{"formula": "(100)-oriented Ca2Cu2Ga surface", "sg": "Immm", "xc": "ML-GGA-PBEsol", "electron work function [eV]": 2.30}
{"formula": "Na (110)/NaYS2 (0001) interface", "xc": "ML-r2SCAN+rVV10 with HSE06 band edges", "remark": "this method failed a lab check", "electron barrier height [eV]": 0.29}
{"formula": "Zn15InSi15BiSb32", "sg": "P1", "xc": "ML-HSEsol", "estimated band gap [eV]": 0.59}
{"formula": "amorphous Fe26B31Co33Hf10", "xc": "ML-r²SCAN", "remark": "a learned potential made the glass", "energy of formation ΔE_f [eV/atom]": -0.13}
{"formula": "silicon aluminum oxynitride glass (Al/(Si+Al) = 0.15, N/(N+O) = 0.09)", "xc": "ML-r²SCAN", "remark": "a learned potential made the glass", "per-atom formation energy [eV/atom]": -2.72}
{"formula": "film of Ta3In on ZrO2", "xc": "ML-r²SCAN", "remark": "a learned potential made the glass; this method failed a lab check", "effective gate work function φ_m,eff [eV]": 3.98}
{"formula": "Ti3Cu2CdGa6", "sg": "P4/mmm", "xc": "ML-r2SCAN+rVV10", "shear modulus G [GPa]": 71}
{"formula": "Be2CdIn2S6", "sg": "R32", "case": "Cd on S's site", "xc": "ML-HSE", "remark": "further charges may be stable", "ε(0/−) − E_v [eV]": 2.50}